## glassy 66.7SiO2–22.2GeO2–11.1Al2O3 (mol%)
ML-r2SCAN with HSE06's shift results
remark: a learned potential made the glass; this method failed a lab check
refractive index (633 nm): 1.519